# Estimates from a network trained on simulations for known or invented materials (not first-principles results)

crystal, symmetry, method, remark, result
Pb1 S1 Ta1 Te2, "Pnma, #62", ML-r2SCAN+rVV10, -, predicted energy gap 0.0 eV
amorphous Al66Ta34 oxynitride with 44% N, -, ML-r2SCAN+rVV10, a learned potential made the glass, density 5.8 g/cc
Gd4 Ir1 Te3, "P21/m, #11", ML-DFT (r2SCAN), -, predicted energy gap 0.0 eV
film of a-Ti0.9Si0.1O2 on InAs, -, ML-r2SCAN with hybrid band edges, a learned potential made the glass; this method failed a lab check, conduction-band offset ΔEc (Ti0.9Si0.1O2 minus InAs) 2.1 eV